Learned estimates of DFT results (not first-principles results).

[ML-DFT-r2SCAN] Cu3AgSn4Te4 (Pnma): cell volume per atom = 26.2 Å³ per atom